Rough figures, taken from calculations and perturbed at random

At the approximate HSE06 level, a complex of an As atom occupying a Ge site and a vacancy on the Ge site in tetragonal GeO2 (remark: the host may rearrange around As_Ge–v_Ge(0); As_Ge–v_Ge can rearrange into a lower defect) shows a 0/-2 transition level relative to the CBM (downward) of 2.03 eV.

According to approximate HSE06, Sr at a site normally held by Hf and In substituting for Hf side by side in monoclinic HfO2 (P21/c) (remark: the host may rearrange around In_Hf–Sr_Hf(-1)) has a -1/-3 thermodynamic level (from VBM) of 1.92 eV.

According to approximate r2SCAN, interstitial Si diffusion in ZnTe (F-43m) (zinc-blende, charge +2) has a rate-limiting migration barrier (in all three dimensions) of 1.2 eV.

At the approximate HSE06 level, F at an O site next to a V_Sr vacancy in tetragonal SrTiO3 (remark: sensitive to the host's soft mode; the perfect host can distort, which the reference lacks) shows a pair binding energy for a Fermi level at mid-gap of -0.05 eV.

According to approximate HSE06, substitutional P on the Si sublattice beside P on the Si site in orthorhombic Si2N2O has a binding energy for all-neutral constituents of 3.38 eV.

According to approximate HSE06, the Zn-on-Ga substitution and one As atom in place of a host Ga atom side by side in zinc-blende GaAs (F-43m) has an association energy for As_Ga(+2) + Zn_Ga(-1) → As_Ga–Zn_Ga(+1) of 0.81 eV.

According to approximate HSE06, C at an O site next to a Hf atom occupying an In site in c-In2O3 (remark: C_O–Hf_In(+2) has rearranged away from the named sites) has a +2/0 level, VBM-referenced of 2.63 eV.

At the approximate HSE06 level, N in place of one O atom next to a Cu_i interstitial in α-Al2O3 (R-3c) shows an equilibrium binding energy at mid-gap of 1.14 eV.

At the approximate r2SCAN level, the Zr interstitial in charge state +2 in bixbyite Y2O3 (remark: If the spin changes on the way, to 2 unpaired electrons, the barrier in r2SCAN could be as low as 2.01 eV; If the spin changes on the way, to 2 unpaired electrons, the barrier in HSE06 could be as low as 1.94 eV) shows a migration barrier (in all three dimensions) of 2.01 eV.

At the approximate HSE06 level, C on O's site next to Ga on Si's site in α-quartz SiO2 (remark: C_O–Ga_Si can rearrange into a lower defect) shows a distance of the -1/-2 level below the conduction band of 1.67 eV.

According to approximate HSE06, tin at a gallium site next to a missing oxygen atom in beta-Ga2O3 (C2/m) (remark: at or just beyond a band edge in HSE06) has a E(+1/-1) − E_VBM of 4.53 eV.

According to approximate HSE06, a H interstitial beside Te at a Sb site in zinc-blende GaSb (F-43m) (remark: the host may rearrange around Te_Sb–H_i(0)) has a complex binding energy with E_F at the valence band's top of -0.52 eV.